Estimates for ideal, clean interfaces

| formula | functional | remark | ideal work of separation [J/m2] |
|---|---|---|---|
| I4/mcm ditantalum silicide (101) covered by P4/mmm platinum manganese (001) | ML-estimated r2SCAN+rVV10 | - | 4 |
| P21/c strontium metaniobate (010) covered by P-4m2 CdZnTe2(100) [zincblende (110)] | ML-estimated r2SCAN+rVV10 | - | 0.4 |
| P4/mmm BaNb4O6(001) covered by P6222 tantalum digermanide (0001) | ML-estimated r2SCAN+rVV10 | - | 1.6 |
| Immm Nb3B4(001) covered by Fd-3m TiW(110) [bcc (110)] | ML-estimated r2SCAN+rVV10 | - | 4.4 |
| P63/mmc lanthanum(0001) covered by Fm-3m platinum(100) | ML-estimated r2SCAN+rVV10 | - | 4.8 |
| Pm-3m MgPd(100) on Fm-3m Rh(110) | ML-estimated r2SCAN+rVV10 | - | 3.4 |
| I4/mmm dysprosium oxytelluride (101) covered by P4/nmm TaMoN(001) | ML-estimated r2SCAN+rVV10 | this method failed a lab check: work of separation | 1.1 |
| C2/m Nb2Se(100) covered by P63/mcm Nb5N6(0001) | ML-estimated r2SCAN+rVV10 | - | 1.8 |